Rough figures, taken from calculations and perturbed at random

formula & symmetry & system & theory & remark & result \\
\hline
α-quartz silicon(IV) oxide & P3221 & N_O-N_O complex & approximate HSE & - & binding energy E_b ((N_O-N_O)^-2 formed from N_O^-1 + N_O^-1, positive = bound) -0.61 eV \\
3C-carborundum & F-43m & Al_Si-B_Si complex & approximate HSE & - & (0/-1) defect level above the top of the valence band 0.45 eV \\
monoclinic hafnium(IV) oxide & - & C_O-Zr_Hf complex & approximate HSE & - & binding energy E_b ((C_O-Zr_Hf)^+1 formed from C_O^+1 + Zr_Hf^0, positive = bound) 0.34 eV \\
theta-Al2O3 & C2/m & Hf on Al's site next to N on O's site & approximate HSE & the host may rearrange around Hf_Al–N_O(+3) & binding energy E_b ((Hf_Al-N_O)^+3 formed from Hf_Al^+1 + N_O^+2, positive = bound) -1.21 eV \\
monoclinic zirconium(IV) oxide & - & Cl_O-N_O complex & approximate HSE & the host may rearrange around Cl_O–N_O(+2) & (+3/+2) defect level above the top of the valence band 1.28 eV \\
BN & F-43m & Pd migration by the interstitial mechanism, zinc-blende, charge 0 & approximate r²SCAN & - & energy barrier for three-dimensional migration 2.15 eV \\
gallium mononitride & - & Mg_Ga-Mg_Ga complex & approximate HSE & - & binding energy E_b (neutral defects, positive = bound) -0.11 eV \\
elemental silicon & - & Ga_Si-In_Si complex & approximate HSE & - & (-1/-2) defect level above the top of the valence band 1.46 eV \\